These calculated values have been blurred a little, so none is exact

With approximate HSE06, we obtain for the Zr-on-Al substitution in the first coordination shell of Cl on the O sublattice in alpha-Al2O3 (space group R-3c) (remark: Cl_O–Zr_Al(-2) has rearranged away from the named sites; the host may rearrange around Cl_O–Zr_Al(-2); the host may rearrange around Cl_O(-1)) a binding energy (positive if they attract) (Cl_O(-1) + Zr_Al(-1) → Cl_O–Zr_Al(-2)) of 1.39 eV.
With approximate HSE06, we obtain for Si substituting for Hf paired with a vacant Hf site at nearest-neighbour distance in HfO2 (space group Pca21) (remark: the host may rearrange around Si_Hf–v_Hf(0); v_Hf(0) can rearrange into a lower defect; the host may rearrange around v_Hf(0); v_Hf can rearrange into a lower defect) a binding energy in the neutral charge state of 1.17 eV.